Machine-learning estimates for materials that may not exist:

Pb4BaF10 (space group R-3m) | ML-DFT-r2SCAN | electron mass parallel to the c-axis: 1.2 m₀
TlLaSnCl6 (space group P312) | ML-r2SCAN+rVV10 | electron mass parallel to the c-axis: 14 m₀
CuAsPdPt3S5 (space group C2/c) | ML-DFT-r2SCAN | electron mass parallel to the c-axis: 0.4 m₀
Ag2PdBr4 (space group I4/mmm) | ML-DFT-r2SCAN | electron mass parallel to the c-axis: 2.2 m₀